ML-DFT-HSE06 gives the (101) face of barium chromate(VI) (I41/amd, No. 141) (from the bulk band edges) a valence band maximum below the vacuum level of 6.3 eV.

ML-DFT-r2SCAN predicts that the (10-11) Sr4Zn3Si5 surface (P63/mmc, No. 194) has a surface energy σ of 0.9 J/m².

ML-r²SCAN+U gives Co3O2Cl4 (P21/c, No. 14) an electron band mass of 18 mₑ.

ML-DFT-r2SCAN predicts that the (110) CdB2 surface (I41/amd, No. 141) has a surface energy σ of 0.8 J/m².

ML-GW (G0W0 from r²SCAN) predicts that PdTaBO6 (P2/m) has a predicted E_g of 1.9 eV.

ML-DFT-r2SCAN gives Sr3MoO6 (P21/c, No. 14) an electron band mass of 1.2 mₑ.

ML-DFT-r2SCAN gives Sr6MgAl (I4/mmm) a formation energy from the elements of 0.0 eV/atom.

ML-DFT-HSE06 gives Sr5Mg2Zn4As2S8 (P-1, No. 2) a predicted E_g of 2.0 eV.

ML-DFT-r2SCAN gives FeNiSn2Pd12 (Fm-3m, No. 225) a predicted E_g of 0.0 eV.

ML-r²SCAN+rVV10 predicts that a-Al0.07P0.49Te0.44 (remark: a learned potential made the glass) has a mass density (ρ) of 4.4 g/cm3.

ML-HSE06, on the structure from r²SCAN predicts that potassium cuprate(III) (Fd-3m, No. 227) has an ε_inf of 5.2.

ML-r²SCAN+rVV10 gives a Sb2Se3(100) [Pnma]/Ga2O3(100) [C2/m] stack (remark: this method failed a lab check) a work of separation per unit area of 0.3 J/m².

an ML model of the study of adsorption in HSE06+D4 (starting from r²SCAN+rVV10's structures) gives the (11-1) surface of Pd6Fe2NbN9 (C2/m) a S* adsorption energy ΔE_ads (hybrid DFT, HSE06+D4) of -1.0 eV.

ML-DFT-r2SCAN predicts that crystalline WAlC2 on amorphous HfO2 with 2 O/nm² between them (remark: a learned potential made the glass; this method failed a lab check) has an effective gate work function φ_m,eff of 4.0 eV.

ML-r²SCAN+U predicts that LaMg14TiO16 (Pmmm) has an electron band mass of 0.4 mₑ.

ML-r²SCAN+rVV10 gives ZnZrO2(OH)2 (P21/c, No. 14) a bulk modulus B_0 of 115 GPa.

ML-HSE06+SOC gives the Ga0.75In0.25Sb/Al0.625Ga0.375As0.125Sb0.875 heterojunction (substrate: AlAs0.75Sb0.25(001)) (remark: this method failed a lab check) a conduction band offset ΔE_c (positive if lower in In0.25Ga0.75Sb) of 0.2 eV.

ML-r²SCAN+rVV10 predicts that LaBi2Cu2O4Se2 (I4/mmm, No. 139) has a predicted E_g of 0.0 eV.

an ML model of a learned potential gives a-Si0.68Sc0.19Mg0.13O1.775 a mass density (ρ) of 2.5 g/cm3.

ML-r²SCAN+rVV10 with HSE06 band edges predicts that Ca(001)/Sc2O3(110) (bixbyite structure) has an n-type Schottky barrier height of 1.0 eV.

ML-DFT-r2SCAN gives tin(II) tetraborate (P-1, No. 2) a predicted E_g of 3.9 eV.

ML-r²SCAN+rVV10 gives Zn9Te3S4O2 (P-1, No. 2) a hole effective mass m_p* of 0.6 mₑ.

ML-DFT-r2SCAN gives ordered Hf0.5Ti0.5Pt3 (P4/mmm, No. 123) an intraband plasma frequency of 2.0 eV.

ML-DFT-r2SCAN gives TaZr4N5 (I4/m, No. 87) an intraband plasma frequency of 7.9 eV.